Values estimated by a neural network for real and hypothetical materials

Calculations on O6P2Sn (010) (Cc) with an ML model of the study of adsorption in HSE06+D4 (starting from r²SCAN's structures) yield an adsorption energy of fluorine from HSE06 with the D4 dispersion correction of 0.24 eV. With ML-r²SCAN, we obtain for the (211) surface plane of Nb3Bi3C (niobium bismuth carbide) (P4/mbm) a hydrogen adsorption energy calculated with the r²SCAN functional of -0.45 eV. With ML-BEEF-vdW, on RPBE's structures, we obtain for AsO8PPr2 (100) (I-4m2) a N adsorption energy (BEEF-vdW) of 2.77 eV. Calculations on AsCuPt2Se10SiV4 (110) (Pbam) with ML-RPBE yield a H adsorption energy (RPBE) of -0.02 eV. With an ML model of the study of adsorption in HSE06+D4 (starting from r²SCAN's structures), we obtain for the (210) surface plane of Rb-Au-Ga compound RbAu3Ga2 (Pnma) an adsorption energy of hydrogen from HSE06 with the D4 dispersion correction of -0.28 eV. Calculations on the (113) surface of Ba14SrCa (P4/mmm) with ML-r²SCAN yield an oxygen adsorption energy calculated with the r²SCAN functional of -2.83 eV. With an ML model of the study of adsorption in HSE06+D4 (starting from r²SCAN's structures), we obtain for the (110) surface of Zr4Zn3 (C2/m) an adsorption energy of sulfur from HSE06 with the D4 dispersion correction of -3.67 eV. With an ML model of the study of adsorption in HSE06+D4 (starting from r²SCAN's structures), we obtain for Mn6Pt6Si3Zn23 (100) (Fd-3m) an OH adsorption energy (HSE06+D4) of -1.03 eV.